Formula, Functional, Remark, Result
Pmmn CuTe(001) on R-3m RbSmS2(0001), ML-r²SCAN+rVV10 with HSE06 band edges, this method failed a lab check; 4f levels left out, Schottky barrier height for electrons 2.89 eV
"a-Al–W–O (32.3 at.% Al, 4.8 at.% W and 62.9 at.% O)", ML-r²SCAN+rVV10, a learned potential made the glass, energy of formation ΔE_f -3.02 eV/atom